Surrogate-model predictions

We ran ML-DFT-r2SCAN on migration of the Ti interstitial in ZnO (net charge +4) and found that its migration barrier is 1.39 eV.
When As migration by the vacancy mechanism in In2O3 (Ia-3) (bixbyite, on O's site, paired with a vacancy of O, charge +1) is calculated with estimated DFT-r2SCAN, the migration barrier is 2.34 eV.
We ran estimated DFT-HSE06 on vacancy-assisted diffusion of substitutional Na on Al sites in AlN (net charge -5) and found that its migration barrier is 2.58 eV.
We ran surrogate DFT-r2SCAN on migration of the Ti interstitial in Ge (net charge +4) and found that its migration barrier is 1.17 eV.
We ran ML-DFT-HSE06 on migration of the Ba interstitial in diamond-cubic C (Fd-3m) (doubly positive) and found that its migration barrier is 3.04 eV.
We ran ML-predicted DFT-HSE06 on C migration by the interstitial mechanism in ZnSe (F-43m) (zinc-blende, charge +2) and found that its migration barrier is 0.96 eV.
When vacancy-assisted diffusion of substitutional Br on Ti sites in rocksalt TiC (Fm-3m) is calculated with ML-DFT-r2SCAN, the migration barrier is 5.06 eV.
When Ba migration by the interstitial mechanism in CdTe (F-43m) (zinc-blende, charge +2) is calculated with estimated DFT-r2SCAN, the migration barrier is 1.15 eV.
We ran ML-estimated DFT-r2SCAN on migration of the S interstitial in garnet Y<sub>3</sub>Al<sub>5</sub>O<sub>12</sub> (Ia-3d) (doubly positive) and found that its migration barrier is 1.23 eV.
When N migration by the interstitial mechanism in Al2O3 (R-3c) (corundum, charge -1) is calculated with ML-predicted DFT-r2SCAN, the migration barrier is 1.86 eV.
We ran ML-DFT-HSE06 on W migration by the interstitial mechanism in SiC (F-43m) (3C, charge +3) and found that its migration barrier is 2.47 eV.
We ran estimated DFT-r2SCAN on Fe migration by the interstitial mechanism in ZnTe (F-43m) (zinc-blende, charge +1) and found that its migration barrier is 0.44 eV.
When migration of the B interstitial in monoclinic ZrO<sub>2</sub> (P2<sub>1</sub>/c) (singly negative) is calculated with ML-DFT-r2SCAN, the migration barrier is 1.67 eV.
We ran estimated DFT-r2SCAN on Ni migration by the interstitial mechanism in HfO2 (Pca21) (polar orthorhombic, charge +1) and found that its migration barrier is 1.68 eV.
When migration of the Nb interstitial in bixbyite Y<sub>2</sub>O<sub>3</sub> (Ia-3) (doubly positive) is calculated with estimated DFT-r2SCAN, the migration barrier is 2.21 eV.
We ran ML-DFT-r2SCAN on migration of the S interstitial in fluorite-type CaF<sub>2</sub> (Fm-3m) (doubly positive) and found that its migration barrier is 1.47 eV.
We ran ML-DFT-HSE06 on migration of the vanadium interstitial in wurtzite BeO (P6<sub>3</sub>mc) (triply positive) and found that its migration barrier is 2.01 eV.
We ran ML-estimated DFT-r2SCAN on migration of the Sn interstitial in rhombohedral LiTaO<sub>3</sub> (R3c) (doubly positive) and found that its migration barrier is 1.53 eV.
When migration of the I interstitial in tetragonal SnO (P4/nmm) (singly positive) is calculated with ML-DFT-HSE06, the migration barrier is 0.66 eV.
We ran surrogate DFT-r2SCAN on migration of the vanadium interstitial in rutile SnO<sub>2</sub> (P4<sub>2</sub>/mnm) (doubly positive) and found that its migration barrier is 1.13 eV.
When vacancy-assisted diffusion of substitutional Se on O sites in rutile GeO<sub>2</sub> (P4<sub>2</sub>/mnm) (doubly positive) is calculated with estimated DFT-r2SCAN, the migration barrier is 2.98 eV.
When Si migration by the vacancy mechanism in TiN (Fm-3m) (rock-salt, on N's site, paired with a vacancy of N) is calculated with estimated DFT-r2SCAN, the migration barrier is 3.79 eV.
We ran ML-DFT-r2SCAN on migration of the W interstitial in GaN (net charge 0) and found that its migration barrier is 1.43 eV.
When Sn migration by the interstitial mechanism in MgO (Fm-3m) (rock-salt, charge 0) is calculated with estimated DFT-HSE06, the migration barrier is 0.64 eV.